Estimates only: a machine-learned model predicted what each named method would give, and no value below is a calculation or measurement. Some random noise has been added.

For Be on Si's site next to P on Ge's site in zinc-blende SiGe (F-43m, an ordered alloy), the surrogate HSE06 E_bind (neutral pair from neutral constituents, positive = bound) is 2.1 eV.
The short answer is that the surrogate HSE06 binding energy for neutral pair from neutral constituents (isolated defects minus complex) for the complex formed by a substitutional Sb impurity at the Si site and the H interstitial (Sb_Si–H_i) in zinc-blende Si0.5Ge0.5 (F-43m, ordered alloy) is 0.9 eV.
Result for TiN(001) in contact with fluorite-type NiSi2(110) across an interface containing 6.1 atoms/nm² of H (remark: not checked against measurements), surrogate r2SCAN level, relaxed work of separation (impurity left on the energetically preferred surface): 0.36 J m⁻².
Next is one B atom in an interstitial position at the Sn/Si(110) interface (remark: an idealized interface), where surrogate r2SCAN puts the dopant segregation energy at -2.43 eV.
The short answer is that the surrogate r2SCAN interfacial work of separation (both surfaces relaxed, impurity retained by the one that binds it more strongly) for zircon-type ZrSiO4(101) covered first with 9.6e14 atoms/cm² of B and then with Sn(100) (remark: not checked against measurements) is 0.6 J m⁻².
For the dopant-decorated vacancy Mg3V in diamond-cubic germanium (Fd-3m) (remark: all defects neutral), the overall binding energy at the surrogate HSE06 level of theory is 3.3 eV.
If surrogate HSE06 is used for substitutional vanadium on the boron site adjacent to niobium at an interstitial site in hexagonal BN, the resulting binding energy (positive if they attract) (between neutral defects) is 2.3 eV.
This section concerns the Mn_i–Se_Si center in Si-I, whose binding energy (positive if bound) for neutral defects in surrogate HSE06 is about 0.5 eV.
For reference, the surrogate r2SCAN work of separation (relaxed separated slabs minus the joined interface, per unit area, with the impurity on its preferred side) for an interface holding 3.4 Cl atoms per square nanometre between Cr(110) and rock salt-type ZrN(110) (remark: not checked against measurements) is about 1.0 J m⁻².
Result for Cd at a substitutional site next to the W interstitial in Si-I, surrogate HSE06 level, binding energy of the complex for neutral pair from neutral constituents (positive means attraction): about 1.8 eV.
When interstitial Mn at the interface that Si(111) forms with IrGe (remark: an idealized interface) is treated with surrogate r2SCAN, the interfacial dopant segregation energy is -1.0 eV.
If you need the interface segregation energy for one Cl atom in an interstitial position where Hf (hcp) meets Si(100) (remark: an idealized interface), surrogate r2SCAN gives -1.47 eV.
Modelling an interface holding a sheet density of 3.5e14 O atoms per cm² between Ag(001) and delafossite-type PtCoO2(01-12) (remark: this method has passed no lab check, and failed one on pairs that react) with surrogate r2SCAN+rVV10, one finds that the work of separation (relaxed, with the impurity staying on whichever surface gives the lower energy) is about 1.96 J m⁻².
The surrogate HSE06 data give the pairing energy for neutral pair from neutral constituents (isolated defects minus complex) for Zr at a substitutional site paired with Zn at a substitutional site in diamond cubic silicon as 1.16 eV.
